About these data: all values are estimated by a machine-learned model of the named method and are neither calculated nor measured. Some random noise has been added.

Question: For the Pd_i defect at the interface that Si(001) forms with Mg (remark: an idealized interface), what is the best-site segregation energy in ML-estimated r2SCAN? Answer: -1.98 eV.
ML-estimated HSE06 | a complex of Sc substituting for Ge and Ag on the Si sublattice at nearest-neighbour separation in SiGe, ordered as zinc blende (the real alloy is random) | pair binding strength (energy by which the neutral pair lies below its separate neutral constituents) | 1.27 eV
ML-estimated HSE06 puts the binding energy (energy released when two neutral defects form a neutral pair) for an interstitial Sc atom adjacent to the Ru interstitial in anatase TiO2 at 0.16 eV.
Property: binding energy (energy released when two neutral defects form a neutral pair); system: the P_S substitutional defect and the Co interstitial side by side in bulk 2H-WS2; ML-estimated HSE06 value: about 2.1 eV.
The ML-estimated HSE06 data give the neutral-state binding energy for the centre in BN (P63/mmc) resulting from the capture of one Ag atom in an interstitial position by the V_B defect as 6.66 eV.
The ML-estimated r2SCAN prediction for the interfacial dopant segregation energy of interstitial Cr sitting between the Mo film and the Si(001) surface (remark: an idealized interface) is -2.13 eV.
